Neural-network predictions:

| Crystal | Space group | System | Method | Remark | Result |
|---|---|---|---|---|---|
| amorphous In76Mg16Al8 oxide | - | - | ML-r²SCAN+rVV10 | a learned potential made the glass | per-atom formation energy -2.03 eV per atom |
| amorphous Al59Si31Hf10 oxide | - | - | ML-r²SCAN with HSE06's shift | a learned potential made the glass; this method failed a lab check | predicted optical band gap E_g from the Tauc plot 6.15 eV |
| AgMg2InSe4 | I-42m, #121 | vacancy on the selenium sublattice (V_Se) | ML-DD-RSH-CAM | further charges may be stable | trap level E_t − E_v (1-/0) 2.97 eV |
| bilayer SnNi2 | - | - | ML-r²SCAN+rVV10 | this method failed a lab check | energy per unit area required to separate the layers 0.452 J/m^2 |
| LuW–amorphous ZrO2 interface | - | - | ML-r²SCAN | a learned potential made the glass; this method failed a lab check | WF_eff 3.57 eV |
| Al2O3–SiO2–Sc2O3 glass (60.8 mol% Al2O3, 33.3 mol% SiO2, 5.8 mol% Sc2O3) | - | - | ML-r²SCAN | a learned potential made the glass | ΔE_form -3.12 eV per atom |
| β-AlxIn1−xGaO3 (x = 0.5)/β-(AlxGa1−x)2O3 (x = 0.25) interface grown on β-Al0.5Ga1.5O3(001) | - | - | an ML model of a dielectric-dependent hybrid + SOC | this method failed a lab check | valence band offset (β-Al0.5In0.5GaO3 relative to β-Al0.5Ga1.5O3) 0.27 eV |
| Sn3Mo6Se8S3 (11-22) | P-6c2, #188 | - | ML-r²SCAN | - | E_ads(C) from r2SCAN 3.32 eV |
| MgSc3GaRu | C2/m, #12 | - | ML-r²SCAN | - | predicted band gap 0.00 eV |
| In0.125Ga0.875As0.0625P0.9375/In0.25Al0.75As0.8125Sb0.1875 interface grown on InP(001) | - | - | ML-HSE06 + SOC | this method failed a lab check | valence band offset (In0.125Ga0.875As0.0625P0.9375 relative to In0.25Al0.75As0.8125Sb0.1875) 0.09 eV |
| PrBiGe2 | Cmcm | (131) surface | ML-r²SCAN | - | workfunction 3.91 eV |
| Li2ZrGeS4 | P2/m, #10 | - | ML-r²SCAN | - | formation enthalpy -1.32 eV per atom |
| In0.4375Ga0.5625As0.625P0.375/Al0.5Ga0.5As0.75P0.25 interface grown on InP(001) | - | - | ML-HSE06 + SOC | this method failed a lab check | conduction band offset (Al0.5Ga0.5As0.75P0.25 relative to In0.4375Ga0.5625As0.625P0.375) 0.42 eV |
| Zr3Ir | Pm-3n, #223 | Ir_Zr + Zr_Ir antisite pair, charge: 0 | ML-r²SCAN | - | E_f (close antisite pair) 1.69 eV |
| SrZnF4 | I4_1/a, #88 | hafnium replacing strontium (Hf_Sr) | ML-HSE | further charges may be stable | trap level E_t − E_v (1-/0) 7.25 eV |
| amorphous Zn61Sn31In8 oxide | - | - | ML-r²SCAN+rVV10 | a learned potential made the glass | per-atom formation energy -1.66 eV per atom |